Estimated by a model fitted to DFT

P6_3/mmc cobalt(10-10)/I4/mmm tungsten disilicide (101) junction; ML-predicted r²SCAN+rVV10; work of separation (WoS): 4.12 J/m2
P-6m2 molybdenum phosphide (10-11)/R-3m RbTmS2(10-14) junction; ML-predicted r²SCAN+rVV10 (remark: this method failed a lab check: work of separation); work of separation (WoS): 1.24 J/m2
Fm-3m erbium antimonide (100)/P4_2/mnm magnesium fluoride (100) junction; ML-predicted r²SCAN+rVV10 (remark: this method failed a lab check: work of separation); work of separation (WoS): 0.51 J/m2
P6_422 tantalum disilicide (10-10)/P-4m2 AlInAs2(100) [zincblende (110)] junction; ML-predicted r²SCAN+rVV10 (remark: this method failed a lab check: work of separation); work of separation (WoS): 1.79 J/m2
Fm-3m zirconium dodecaboride (100)/P6_3/mmc Ta2GaC(0001) junction; ML-predicted r²SCAN+rVV10; work of separation (WoS): 4.9 J/m2
P2_13 rhodium silicide (111)/Pm-3m lanthanum tristannide (100) junction; ML-predicted r²SCAN+rVV10; work of separation (WoS): 2.72 J/m2
potassium(110) on top of Al-terminated 312 MAX-type titanium aluminum carbide 312 (0001); ML-predicted r²SCAN+rVV10 (remark: this method has passed no lab check, and failed one on pairs that react); interfacial cleavage energy: 0.85 J/m2
R-3m Bi(01-12) on P42/mnm IrO2(101); ML-predicted r²SCAN+rVV10; work of separation (WoS): 1.54 J/m2
R-3m KHoS2(0001)/Fd-3m lutetium stannate (110) junction; ML-predicted r²SCAN+rVV10; work of separation (WoS): 0.69 J/m2
Pm-3m LuMg(110)/Cmcm Zr3AlN(021) junction; ML-predicted r²SCAN+rVV10; work of separation (WoS): 3.08 J/m2
Pnma antimony trisulfide (101)/Cc dicopper tin trisulfide (010) junction; ML-predicted r²SCAN+rVV10; work of separation (WoS): 0.4 J/m2
Pm-3m scandium trialuminide (110)/Fm-3m strontium sulfide (100) junction; ML-predicted r²SCAN+rVV10 (remark: this method failed a lab check: work of separation); work of separation (WoS): 0.62 J/m2
P6/mmm LaCu2(10-11)/P3_121 IrGe4(0001) junction; ML-predicted r²SCAN+rVV10; work of separation (WoS): 2.6 J/m2
Pm-3m VTc(111)/I4/mcm Ta2Ni(110) junction; ML-predicted r²SCAN+rVV10; work of separation (WoS): 5.26 J/m2
P4/mbm Nb3B2(111)/Fm-3m strontium sulfide (100) junction; ML-predicted r²SCAN+rVV10 (remark: this method failed a lab check: work of separation); work of separation (WoS): 1.59 J/m2
P6_3/mmc trititanium aluminide (0001)/F-43m boron arsenide (111)B junction; ML-predicted r²SCAN+rVV10 (remark: this method failed a lab check: work of separation); work of separation (WoS): 3.03 J/m2
I4_1md niobium arsenide (103)/Pnma SrCaSi(100) junction; ML-predicted r²SCAN+rVV10 (remark: this method failed a lab check: work of separation); work of separation (WoS): 1.14 J/m2
Pm-3m thorium monotelluride (110)/R3c bismuth ferrite (11-20) junction; ML-predicted r²SCAN+rVV10 (remark: this method failed a lab check: work of separation); work of separation (WoS): 3.55 J/m2
Fm-3m Pb(100) on Pnnm RuSb2(010); ML-predicted r²SCAN+rVV10 (remark: this method failed a lab check: work of separation); work of separation (WoS): 1.07 J/m2
F-43m InAs(110) on I4/mmm Ba2ZnN2(001); ML-predicted r²SCAN+rVV10; work of separation (WoS): 0.66 J/m2
I4/mcm Nb5Ge3(110)/Im-3m niobium(110) junction; ML-predicted r²SCAN+rVV10; work of separation (WoS): 4.04 J/m2
P6_3/mmc osmium(10-10)/P-31m barium antimonate (11-20) junction; ML-predicted r²SCAN+rVV10 (remark: this method failed a lab check: work of separation); work of separation (WoS): 2.09 J/m2
R32 Ni3S2(10-11) on P6/mmm VB2(10-11); ML-predicted r²SCAN+rVV10; work of separation (WoS): 2.05 J/m2
P4_2/mnm dititanium nitride (210)/P4_2/mnm germanium dioxide (110) junction; ML-predicted r²SCAN+rVV10 (remark: this method failed a lab check: work of separation); work of separation (WoS): 3.14 J/m2
Pnnm calcium chloride (100)/P6_3/mmc boron nitride (0001) junction; ML-predicted r²SCAN+rVV10; work of separation (WoS): 0.18 J/m2
P4/mmm CuAu(001) on P63/mmc BaAgSb(0001); ML-predicted r²SCAN+rVV10 (remark: this method failed a lab check: work of separation); work of separation (WoS): 0.84 J/m2
tantalum(110) on top of fluorite-type barium fluoride (111); ML-predicted r²SCAN+rVV10 (remark: this method failed a lab check: a work of adhesion's change between two substrates); interfacial cleavage energy: 0.79 J/m2
Fm-3m Li2O(111) on Fm-3m K2Te(110); ML-predicted r²SCAN+rVV10; work of separation (WoS): 0.28 J/m2
titanium aluminide (101) on top of rock salt-type zirconium carbide (110); ML-predicted r²SCAN+rVV10 (remark: this method has passed no lab check, and failed one on pairs that react); interfacial cleavage energy: 3.91 J/m2
F-43m indium antimonide (110)/Im-3 cobalt triantimonide (110) junction; ML-predicted r²SCAN+rVV10; work of separation (WoS): 1.23 J/m2
Fm-3m PrH2(111) on P63/mmc Pt2B(0001); ML-predicted r²SCAN+rVV10; work of separation (WoS): 2.89 J/m2
Fd-3m SrPd2(100)/P-4m2 InGaSb2(001) [zincblende (100)] junction; ML-predicted r²SCAN+rVV10 (remark: this method failed a lab check: work of separation); work of separation (WoS): 1.88 J/m2